| Formula | Symmetry | Method | Θ_D [K] |
|---|---|---|---|
| CuAgGa | C2/m | ML-DFT (r2SCAN) | 256 |
| YPt3Ga2 | P6/mmm | ML-DFT (r2SCAN) | 318 |
| cubic ZnNb4S8 | F-43m, cubic | ML-r²SCAN+rVV10 | 375 |
| Rh2MgNi | I4/mmm | ML-DFT (r2SCAN) | 414 |
| Sr2In2Sn2PtAu | Pmm2 | ML-DFT (r2SCAN) | 188 |
| tetragonal CaScAgAu | P4mm, tetragonal | ML-DFT (r2SCAN) | 223 |
| rhombohedral Zn7SnPt2Rh4 | R-3m, rhombohedral | ML-DFT (r2SCAN) | 317 |
| Ca2RuZn3 | R-3m | ML-DFT (r2SCAN) | 309 |
| monoclinic Sc2Ag8Zn | C2/m, monoclinic | ML-DFT (r2SCAN) | 239 |
| tetragonal Y3Er2Sn4Pt3 | I-4m2, tetragonal | ML-DFT (r2SCAN) | 258 |
| orthorhombic PtRu2TiP | Pmna, orthorhombic | ML-DFT (r2SCAN) | 408 |
| Y8P4S3 | C2/m | ML-r²SCAN+rVV10 | 416 |